Neural-network predictions for real and hypothetical materials.

Q: What does ML-r²SCAN give for InAu2CS4 [I-4] (at 300 K)?
A: The phonon frequency below which 90% of the heat is carried is 93 1/cm.

Q: What does ML-r2SCAN+U give for Mn8Ta2SiSe6O16 [C2] (at 300 K)?
A: The phonon frequency below which 90% of the heat is carried is 99 1/cm.

Q: What does ML-r²SCAN give for Ga2CdBe2Si6O18 [C222] (at 300 K)?
A: The phonon frequency below which 90% of the heat is carried is 243 1/cm.

Task: estimate the ML-r2SCAN+rVV10 result for Be9Th3P10 [P3] (at 300 K).
Answer: phonon frequency below which 90% of the heat is carried 172 1/cm

Q: What does ML-r2SCAN+rVV10 give for ordered SrSe0.5S0.5 [R-3m] (at 300 K)?
A: The phonon frequency below which 90% of the heat is carried is 124 1/cm.

Task: estimate the ML-r²SCAN result for Ca7TiSn8P8N8 [R3m] (at 300 K).
Answer: phonon frequency below which 90% of the heat is carried 155 1/cm

Task: estimate the ML-r²SCAN result for BaIn2F8 [C2/m] (at 300 K).
Answer: phonon frequency below which 90% of the heat is carried 197 1/cm

Q: What does ML-r2SCAN+rVV10 give for Sr2SnSe4 [Ama2] (at 300 K)?
A: The phonon frequency below which 90% of the heat is carried is 116 1/cm.

Task: estimate the ML-r²SCAN result for SrGe2Sc2O8 [Pnma] (at 300 K).
Answer: phonon frequency below which 90% of the heat is carried 193 1/cm

Task: estimate the ML-r2SCAN+U result for CaScO2Cl [C2/m] (at 300 K).
Answer: phonon frequency below which 90% of the heat is carried 323 1/cm

Task: estimate the ML-r²SCAN result for Nb2TaSc2Sb3O15 [P-1] (at 300 K).
Answer: phonon frequency below which 90% of the heat is carried 268 1/cm

Q: What does ML-r²SCAN give for Na2K4TeO6 [P21/c] (at 300 K)?
A: The phonon frequency below which 90% of the heat is carried is 248 1/cm.

Q: What does ML-r²SCAN give for InV3MgO10 [Pnc2] (at 300 K)?
A: The phonon frequency below which 90% of the heat is carried is 278 1/cm.

Task: estimate the ML-r2SCAN+rVV10 result for YbCsS2 [R-3m] (at 300 K).
Answer: phonon frequency below which 90% of the heat is carried 94 1/cm

Task: estimate the ML-r²SCAN result for GaNaH4 [I41/amd] (at 300 K).
Answer: phonon frequency below which 90% of the heat is carried 128 1/cm

Task: estimate the ML-r²SCAN result for natrite (Na2CO3) (at 300 K).
Answer: phonon frequency below which 90% of the heat is carried 214 1/cm

Task: estimate the ML-r²SCAN result for GaZn2PH4 [I-4] (at 300 K).
Answer: phonon frequency below which 90% of the heat is carried 73.6 1/cm

Q: What does ML-r2SCAN+rVV10 give for HoKSe2 [R-3m] (at 300 K)?
A: The phonon frequency below which 90% of the heat is carried is 113 1/cm.

Task: estimate the ML-r²SCAN result for Ti3SeP6O24 [I4/m] (at 300 K).
Answer: phonon frequency below which 90% of the heat is carried 355 1/cm

Task: estimate the ML-r²SCAN result for Zr2Y2O5S2 [Pna21] (at 300 K).
Answer: phonon frequency below which 90% of the heat is carried 178 1/cm

Task: estimate the ML-r2SCAN+rVV10 result for Be2SrP2 [P-3m1] (at 300 K).
Answer: phonon frequency below which 90% of the heat is carried 219 1/cm

Q: What does ML-r2SCAN+rVV10 give for CaK2Se2 [Ibam] (at 300 K)?
A: The phonon frequency below which 90% of the heat is carried is 143 1/cm.

Q: What does ML-r²SCAN give for WCdBa2O6 [Fm-3m] (at 300 K)?
A: The phonon frequency below which 90% of the heat is carried is 305 1/cm.

Q: What does ML-r2SCAN+rVV10 give for Bi5AgTe4Se4 [F-43m] (at 300 K)?
A: The phonon frequency below which 90% of the heat is carried is 64.0 1/cm.

Task: estimate the ML-r2SCAN+rVV10 result for Al2CaTe4 [I-4] (at 300 K).
Answer: phonon frequency below which 90% of the heat is carried 116 1/cm

Task: estimate the ML-r²SCAN result for BaZr4As6O24 [R-3] (at 300 K).
Answer: phonon frequency below which 90% of the heat is carried 290 1/cm

Task: estimate the ML-r²SCAN result for LiP4Ru5PtO22 [P212121] (at 300 K).
Answer: phonon frequency below which 90% of the heat is carried 129 1/cm

Q: What does ML-r²SCAN give for NaKCsBrO [P4/mmm] (at 300 K)?
A: The phonon frequency below which 90% of the heat is carried is 232 1/cm.

Task: estimate the ML-r²SCAN result for YMg14CuO16 [Pmmm] (at 300 K).
Answer: phonon frequency below which 90% of the heat is carried 364 1/cm

Task: estimate the ML-r2SCAN+rVV10 result for Bi8Ca3SrO16 [R3m] (at 300 K).
Answer: phonon frequency below which 90% of the heat is carried 162 1/cm

Q: What does ML-r2SCAN+rVV10 give for MgLi2GeTe4 [I-42m] (at 300 K)?
A: The phonon frequency below which 90% of the heat is carried is 68.6 1/cm.

Q: What does ML-r2SCAN+rVV10 give for BiGaNi2Zr2 [C2/m] (at 300 K)?
A: The phonon frequency below which 90% of the heat is carried is 118 1/cm.